Task: estimate the ML-DFT (r2SCAN) result for Ca2MgNpN4 in I4/mmm.
Answer: formation energy -1.31 eV per atom

Task: estimate the ML-DFT (r2SCAN) result for Li4Al3Ge3O12Cl in P-43n (at 300 K).
Answer: isotopically pure lattice thermal conductivity 8.8 W/(m K)

Q: What does ML-DFT (r2SCAN) give for CaZn3Ge2(100) in C2/m?
A: The surface energy is 0.72 J/m².

Task: estimate the ML-r²SCAN+rVV10 result for melt-quenched amorphous Te48Se47K5 (remark: a learned potential made the glass).
Answer: Young's modulus 17.1 GPa

Q: What does ML-hybrid DFT (HSE06) give for Y2Sc4In3N9 in P-31m?
A: The electronic permittivity is 7.29.

Q: What does ML-DFT (r2SCAN) give for a dilute Ru impurity in fcc Cu?
A: The heat of solution from its element is 1.06 eV.

Q: What does an ML model of the study of adsorption in HSE06+D4 (starting from r²SCAN's structures) give for Hf2TaCrC4(01-114) in R-3m?
A: The adsorption energy of S by HSE06+D4 is -1.80 eV.

Task: estimate the ML-DFT (r2SCAN) result for melt-quenched amorphous La0.54Hf0.46O0.07N1.11 (remark: a learned potential made the glass).
Answer: static dielectric constant 25.3

Q: What does ML-DFT (r2SCAN) give for Mn5Ge2 in Ibam?
A: The estimated band gap is 0.00 eV.

Q: What does ML-r²SCAN+rVV10 with HSE06 band edges give for Pb incorporated on the Bi sublattice in BiF5 in I4/m (remark: further charges may be stable)?
A: The transition level above valence band (0/-1) is 2.75 eV.

Task: estimate the ML-r²SCAN+rVV10 with HSE06 band edges result for Zn(10-10)/α-In2Se3 monolayer (octahedral In down) (remark: this method failed a lab check).
Answer: electron barrier -0.49 eV

Q: What does ML-r²SCAN+rVV10 give for AgSnSiSe4(100) in I-4?
A: The surface energy is 0.28 J/m².

Task: estimate the ML-hybrid DFT (HSE06) result for Ca2AlSnS5 in Cmc21.
Answer: estimated band gap 0.00 eV

Task: estimate the ML-hybrid DFT (HSE06) result for Pb2HgO2ICl in Cm.
Answer: estimated band gap 2.84 eV

Q: What does ML-DFT (r2SCAN) give for Co2NiB in I-4?
A: The plasma frequency is 2.96 eV.

Q: What does an ML model of the study of a defect (r²SCAN, against HSE06's band edges) give for interstitial Cu in GaAlP2 in P-4m2 (remark: further charges may be stable)?
A: The defect's formation energy in mid-gap, under the growth that favours it is 1.49 eV.

Task: estimate the ML-r²SCAN+rVV10 with HSE06 band edges result for a FeRh(110) [Pm-3m]/Si3N4(10-10) [P31c] stack (remark: this method failed a lab check).
Answer: electron barrier 4.24 eV

Q: What does ML-r²SCAN+U and HSE06 give for Ba3MnPb2O9 in P-3m1?
A: The electronic permittivity is 6.24.

Q: What does ML-DFT (r2SCAN) give for Nb4AlSiN2 in P-6m2?
A: The bulk modulus is 208 GPa.

Q: What does ML-r²SCAN+rVV10 with HSE06 band edges give for K3As(0001) [P63/mmc] grown on LaInO3(110) [Pnma]?
A: The valence offset (film less substrate) is 2.64 eV.

Task: estimate the ML-r²SCAN+rVV10 result for amorphous Ta69Ti14N10La7 oxide (remark: a learned potential made the glass).
Answer: density 6.81 g/cm³

Task: estimate the ML-r²SCAN+rVV10 result for RbTbCdTe3 in Cmcm (remark: without LO-TO splitting).
Answer: highest zone-center phonon 166 cm⁻¹

Task: estimate the ML-HSE06 + spin-orbit coupling result for the In0.125Al0.6875Ga0.1875N–In0.0625Al0.6875Ga0.25N heterointerface on a (0001) GaN substrate (remark: this method failed a lab check).
Answer: electron barrier from the first layer into the second 0.22 eV

Task: estimate the ML-HSE06 + spin-orbit coupling result for the Zn0.125Mg0.875S0.3125Se0.6875–AlSb0.4375As0.5625 heterointerface on a (001) AlAs0.4375Sb0.5625 substrate (remark: this method failed a lab check).
Answer: hole barrier from the first layer into the second -1.89 eV

Q: What does ML-hybrid DFT (HSE06) give for RbAlSiTe4 in P42/ncm?
A: The estimated band gap is 1.81 eV.

Task: estimate the ML-r²SCAN+rVV10 with HSE06 band edges result for a ScPt3(100) [Pm-3m]/CaO(100) [Fm-3m] stack (remark: this method failed a lab check).
Answer: electron barrier 2.26 eV

Q: What does an ML model of a dielectric-dependent hybrid + spin-orbit coupling give for β-Al1.25Ga0.75O3/β-Al1.5In0.25Ga0.25O3 on β-In0.25Ga1.75O3(010) (remark: this method failed a lab check)?
A: The electron barrier from the first layer into the second is -0.27 eV.

Q: What does ML-DFT (r2SCAN) give for SrSc2O4 in I41?
A: The electronic permittivity is 4.05.

Q: What does ML-HSE06 + spin-orbit coupling give for the Al0.9375In0.0625N–Ga0.4375Al0.5625N heterointerface on a (0001) GaN substrate (remark: this method failed a lab check)?
A: The electron barrier from the first layer into the second is -0.32 eV.

Task: estimate the ML-HSE06 on a learned potential's paths result for Y migration by the vacancy mechanism in Y3SbO7 in Cmcm (charge: 3, path: the easiest).
Answer: migration barrier 2.48 eV

Q: What does ML-hybrid DFT (HSE06) give for Na3Y3PaSe8 in R-3m?
A: The estimated band gap is 1.92 eV.

Task: estimate the ML-HSE06 on a learned potential's paths result for Ni vacancy migration in Dy4Sc2Ni3Ge8O28 in Aea2 (ion charge: 2, path: the easiest).
Answer: migration barrier 1.85 eV